compound  space group  theory  result
triclinic ZnTi6O13  P-1, triclinic  ML-r2SCAN meta-GGA  polaron binding energy for holes 289 meV
BaPdPbO6  P312  ML-r2SCAN meta-GGA  DOS-weighted average phonon frequency ω_av 316 cm-1
orthorhombic Ba5Zr2Ge3O15  Pmm2, orthorhombic  ML-r²SCAN shifted to the HSE06 gap  V-number 42.5
tetragonal Ca2PtMn3Sn4  P-4m2, tetragonal  ML-r2SCAN meta-GGA  imaginary part of the interband dielectric function at 1 eV 23.2
trigonal Pa(TeO4)2F  P-3m1, trigonal  ML-r²SCAN + SOC  spin-splitting coefficient α_CB 0.0000 eV Å
orthorhombic SrSiSnO5  Cmcm, orthorhombic  ML-r2SCAN meta-GGA  elastic constant C33 239 GPa
orthorhombic LaYbY2Ni4  Amm2, orthorhombic  ML-r2SCAN meta-GGA  λ at the reflectance dip 518 nm
cubic SrPtSi  P213, cubic  ML-r2SCAN meta-GGA  imaginary part of the interband dielectric function at 2 eV 16.7